Task: estimate the ML-r2SCAN+rVV10 result for the (0001) surface of Tb2MgS4 [#166] (from the bulk band edges) (remark: 4f levels left out).
Answer: ionization potential (IP) 6.95 eV

Q: What does ML-HSE give for the (111) surface of Ca3ScAlSi3O12 [#206] (from the bulk band edges)?
A: The ionization potential (IP) is 7.74 eV.

Q: What does ML-HSE give for the (001) surface of Ba3Cd7Ge2Se14 [#9] (from the bulk band edges)?
A: The ionization potential (IP) is 5.70 eV.

Q: What does ML-HSE give for the (11-1) surface of K2ScPuTe4 [#10] (from the bulk band edges)?
A: The ionization potential (IP) is 4.53 eV.

Q: What does ML-r²SCAN give for the (001) surface of Ba3Sc2O5F2 [#139] (from the bulk band edges)?
A: The ionization potential (IP) is 3.60 eV.

Q: What does ML-HSE give for the (111) surface of Cr2Se3 [#2] (from the bulk band edges)?
A: The ionization potential (IP) is 5.61 eV.

Q: What does ML-HSE give for the (100) surface of SrCu(PO4)F [P212121] (from the bulk band edges)?
A: The ionization potential (IP) is 7.91 eV.

Task: estimate the ML-HSE result for the (111) surface of cubic FeSe2 (from the bulk band edges).
Answer: ionization potential (IP) 6.78 eV

Task: estimate the ML-r2SCAN+rVV10 result for the (110) surface of Mg4Te3S [#31] (from the bulk band edges).
Answer: ionization potential (IP) 6.24 eV

Task: estimate the ML-r²SCAN result for the (210) surface of C4H3N3O [Pna21] (from the bulk band edges).
Answer: ionization potential (IP) 6.63 eV

Task: estimate the ML-r2SCAN+rVV10 result for the (01-1) surface of Y4Cu6MnS10 [#2] (from the bulk band edges).
Answer: ionization potential (IP) 5.06 eV

Task: estimate the ML-HSE result for the (101) surface of ScAlSb2 [#122] (from the bulk band edges).
Answer: ionization potential (IP) 4.89 eV